Surrogate-model predictions

Compound  Theory  Remark  Work of separation [J/m²]
Sb2Te3(0001) on SnTe(111)  ML-predicted r²SCAN+rVV10  -  0.45
BaMoO3(100) on AlN(10-10)  ML-predicted r²SCAN+rVV10  this method failed a lab check: work of separation  1.85
Nb4AlC3(0001) on TaSi2(10-10)  ML-predicted r²SCAN+rVV10  -  4.06
SiS2(100) on Zn2PN3(100)  ML-predicted r²SCAN+rVV10  -  0.37
FeSn(10-10) on β-Co(100)  ML-predicted r²SCAN+rVV10  -  3.36
Ta(110)–fluorite-type CeO2(111) interface  ML-predicted r²SCAN+rVV10  this method failed a lab check: a work of adhesion's change between two substrates  3.17
SrNb4O6(001) on Zr(0001)  ML-predicted r²SCAN+rVV10  -  2.28
MoC(10-11) on TiNiSn(110)  ML-predicted r²SCAN+rVV10  this method failed a lab check: work of separation  3.48
Re(0001) on BaAg2(011)  ML-predicted r²SCAN+rVV10  -  2.16
CuZn(110) on SnO2(110) (rutile structure)  ML-predicted r²SCAN+rVV10  this method failed a lab check: a work of adhesion's change between two substrates  1.63
TaSb2(20-1) on V2C(110)  ML-predicted r²SCAN+rVV10  -  3.31
Co3O4(100) on CaGeN2(001)  ML-predicted r²SCAN+rVV10  -  3.31
TbZn(110) on InAs(110)  ML-predicted r²SCAN+rVV10  this method failed a lab check: work of separation  1.73
SrMg(111) on Sr2Nb5O9(001)  ML-predicted r²SCAN+rVV10  -  1.72
Al(111) on TaN(11-20) [P-62m]  ML-predicted r²SCAN+rVV10  -  2.03
Sr(10-11) on TaN(10-10) [P-6m2]  ML-predicted r²SCAN+rVV10  -  1.97
P63/mmc NiSb(10-11) on P63mc ZnS(10-10)  ML-predicted r²SCAN+rVV10  this method failed a lab check: work of separation  1.36
V2AlC(0001) on YCu5(10-10)  ML-predicted r²SCAN+rVV10  -  3.58
Pd7Se4(100) on PtSb(10-10)  ML-predicted r²SCAN+rVV10  -  1.7
Pm-3m KZnF3(110) on Fddd Sc2Te3(001)  ML-predicted r²SCAN+rVV10  -  0.98
C2/m Ta2Te3(20-1) on Pm-3m TiRu(100)  ML-predicted r²SCAN+rVV10  -  1.85
Zr(0001) on ZrSi(010)  ML-predicted r²SCAN+rVV10  -  3.54
Mo3B2(100) on TiAlN2(001) [rock salt (100)]  ML-predicted r²SCAN+rVV10  -  3.08
Sr(10-11) on NbB2(10-11)  ML-predicted r²SCAN+rVV10  -  1.96
TiAl3(101) on InAs(110)  ML-predicted r²SCAN+rVV10  this method failed a lab check: work of separation  1.97
TiC(100) on CdSnAs2(100)  ML-predicted r²SCAN+rVV10  this method failed a lab check: work of separation  1
Rh(111) on LiYF4(112) (scheelite structure)  ML-predicted r²SCAN+rVV10  this method failed a lab check: a work of adhesion's change between two substrates  0.59
I4/mmm ZrH2(101) on P63/mmc Ti2GaN(0001)  ML-predicted r²SCAN+rVV10  -  3.28
Cu3TaTe4(110) on ZnSnAs2(110)  ML-predicted r²SCAN+rVV10  -  0.69
Cmcm Nb2B3(010) on Pnma BiCuS2(001)  ML-predicted r²SCAN+rVV10  this method failed a lab check: work of separation  2.76
Pd(110) on Al(110)  ML-predicted r²SCAN+rVV10  -  5.77
YPt2(111) on Lu(0001)  ML-predicted r²SCAN+rVV10  -  4.2